tetragonal Cu2BeSnSe4 (No. 82) was studied in ML-DFT-r2SCAN, where its electronic permittivity equals 10.9.
Within ML-DFT-HSE06, monoclinic Mg2Sc2O5 (No. 10) is found to have an electronic permittivity of 3.47.
monoclinic CaY2TiO6 (No. 8) was studied in ML-DFT-r2SCAN, where its electronic permittivity equals 4.00.
Li2B6O9F2 (Cc) was studied in ML-DFT-r2SCAN, where its electronic permittivity by r2SCAN equals 2.22.
NiSeO3·2H2O (P21/c) was studied in ML-r²SCAN+U and HSE06, where its electronic permittivity equals 2.96.
Within ML-DFT-HSE06, orthorhombic Mg2LaVN4 (No. 31) is found to have an electronic permittivity of 5.60.
monoclinic Sr2SbH (No. 14) was studied in ML-DFT-r2SCAN, where its electronic permittivity by r2SCAN equals 7.21.
Within ML-DFT-PBEsol, monoclinic Eu2ZrSn5O15 (No. 10) is found to have an electronic permittivity of 5.12.